Within ML-HSE06, SrAg2SiSe3O in P1 is found to have an optical permittivity ε_opt of 5.7.
Na2HgS2 in No. 61 was studied in ML-r2SCAN, where its optical permittivity ε_opt equals 4.0.
Within ML-r2SCAN, HfWCo2Si2 in No. 115 is found to have an optical permittivity ε_opt of 20.
CaAlNbO5 in No. 63 was studied in ML-HSE06, where its optical permittivity ε_opt equals 3.6.
NiSc7Cl12 in R-3 was studied in ML-HSE06, where its optical permittivity ε_opt equals 6.4.
BaSrAlTaO6 in No. 6 was studied in ML-HSE06, on the structure from r2SCAN+U, where its optical permittivity ε_opt equals 4.0.
Li4Zn3B7ClO15 in No. 161 was studied in ML-r2SCAN, where its r2SCAN high-frequency relative permittivity equals 2.8.
Within ML-r2SCAN, Rb2GeSe4 in Pba2 is found to have a r2SCAN high-frequency relative permittivity of 4.6.
Within ML-r2SCAN, CuZn2BS4 in Pnma is found to have a r2SCAN high-frequency relative permittivity of 6.4.
C16H22N2O4S in No. 1 was studied in ML-r2SCAN, where its optical permittivity ε_opt equals 2.6.
Ac2SCl4 in P42/n was studied in ML-r2SCAN, where its r2SCAN high-frequency relative permittivity equals 3.8.
Mg3CdTe4 in Pa-3 was studied in ML-HSEsol, where its optical permittivity ε_opt equals 5.7.